Estimated by a model fitted to DFT

ML-predicted HSE predicts that the complex formed by a substitutional La impurity at the Hf site and a substitutional P impurity at the Zr site in HfZrO₄ (No. 7) (alloy with ordered site occupancy) (remark: shallow levels aren't counted) has a transition level below conduction band (-2/-4) of 0.51 eV.
ML-predicted HSE gives the complex formed by a substitutional Be impurity at the Al site and a substitutional F impurity at the O site in α-Al₂O₃ (No. 167) (remark: shallow levels aren't counted) a transition level above valence band (0/-2) of 7.96 eV.
ML-estimated HSE gives the complex formed by a substitutional Al impurity at the In site and a substitutional I impurity at the O site in bixbyite In₂O₃ (remark: shallow levels aren't counted) a transition level above valence band (+5/+3) of 0.14 eV.
ML-predicted HSE predicts that interstitial K next to interstitial N in 4H-SiC (P63mc) has a binding energy (positive if they attract) (K_i(+1) + N_i(+1) → K_i–N_i(+2)) of 0.09 eV.
ML-HSE predicts that the complex formed by a substitutional As impurity at the N site and a substitutional S impurity at the N site in wurtzite AlN (No. 186) (remark: shallow levels aren't counted) has a transition level above valence band (+1/0) of 5.19 eV.
ML-HSE gives the complex formed by a substitutional Al impurity at the Zr site and a substitutional Cu impurity at the Zr site in m-ZrO₂ a binding energy (positive if they attract) (Al_Zr(-1) + Cu_Zr(-2) → Al_Zr–Cu_Zr(-3)) of 0.22 eV.
ML-estimated r²SCAN predicts that interstitial Sb diffusion in diamond-cubic Ge (2+ charge state) has a migration barrier of 1.19 eV.
ML-HSE predicts that the complex formed by a substitutional B impurity at the Hf site and a substitutional F impurity at the O site in monoclinic HfO₂ (No. 14) (remark: shallow levels aren't counted) has a transition level above valence band (+2/+1) of 0.44 eV.
ML-HSE gives the complex formed by a substitutional Li impurity at the Ga site and a substitutional Ti impurity at the Ga site in wurtzite GaN (No. 186) a binding energy (positive if they attract) (between neutral defects) of 3.07 eV.
ML-estimated HSE predicts that the complex formed by a vacant O site and a H interstitial in alpha-quartz SiO₂ (No. 154) (remark: shallow levels aren't counted) has a transition level above valence band (0/-1) of 5.58 eV.
ML-predicted HSE gives the complex formed by a K interstitial and a N interstitial in diamond (C) a binding energy (positive if they attract) (Fermi level at mid-gap) of 1.86 eV.